Estimated by a model fitted to DFT

Compound, Symmetry, System, Method, Diffusion barrier [eV]
Si3N4, P63/m, "0 state of Hf interstitial, β-phase", surrogate r2SCAN, 0.63